ML estimates for real and hypothetical materials

SiO₂–Nb₂O₅ glass (70.1 mol% SiO₂, 29.9 mol% Nb₂O₅) | ML-r2SCAN with HSE06's shift (remark: a learned potential made the glass; this method failed a lab check) | predicted Tauc bandgap E_g: 4.61 eV